Predictions of a model fitted to DFT for real and hypothetical materials (not simulated directly).

- Sc2In4O9 (P-3c1), interstitial H: an ML model of the study of a defect (r2SCAN, against HSE06's band edges) (remark: further charges may be stable) ΔHf of the defect at EF = E_VBM + Eg/2 in its most favorable growth limit 0.16 eV
- Sr2La2CdPdTl2 (P-4m2): ML-r2SCAN estimated E_gap 0.00 eV
- Zn2CaO3 (P-1, No. 2), (100) surface, from the bulk band edges: ML-HSE06 ionization potential 6.03 eV
- Ni3YGe2 (P6_3/mmc, No. 194): ML-r2SCAN plasma frequency 4.72 eV
- CoZr5P6 (I4/m, No. 87): ML-r2SCAN estimated E_gap 0.00 eV
- InGaO3(0001) contacted by CuAl2(110), coincidence cell 4: ML-r2SCAN+rVV10 with HSE06 band edges (remark: this method failed a lab check) Schottky barrier height for electrons -0.43 eV
- amorphous Si-Y-La-O-N (cation ratio Si:Y:La = 79:14:7, N/(N+O) = 0.61): ML-r2SCAN with HSE06's shift (remark: a learned potential made the glass; this method failed a lab check) estimated Tauc gap 4.59 eV
- amorphous Ge–Sb–Se–S (43 at.% Ge, 12 at.% Sb, 23 at.% Se and 22 at.% S): ML-r2SCAN (remark: a learned potential made the glass) static relative permittivity 20.8
- Hf6V5Pd (Immm): ML-r2SCAN estimated E_gap 0.00 eV
- TaPd2 on In2AsP(001): ML-r2SCAN areal energy density of the interface 0.49 J/m^2
- NbS2–1L MoSi2N4 interface: ML-r2SCAN+rVV10 with HSE06 band edges (remark: this method failed a lab check) Schottky barrier height for electrons 2.00 eV
- Sn3SrS4 (Pm, No. 6), Fe substitutional on Sn, defect formation energy minimized over growth conditions: ML-r2SCAN+rVV10 with HSE06 band edges (remark: further charges may be stable) formation energy for EF in the middle of the band gap 0.99 eV
- NdSc7Te4S4 (Cmc21): ML-r2SCAN plasma frequency 1.99 eV
- rhombohedral Al2O3(01-12)/triclinic HfZrO4(001) [baddeleyite (001)] heterojunction: ML-r2SCAN+rVV10 with HSE06 band edges valence band lineup (Al2O3 measured from HfZrO4) -0.40 eV
- SrMg3Y2Sb2S12 (P1), (010) surface: ML-r2SCAN surface energy σ 0.52 J/m^2
- amorphous ZrHfGaOx (Zr:Hf:Ga = 66:19:15): ML-r2SCAN+rVV10 (remark: a learned potential made the glass) elastic modulus 138 GPa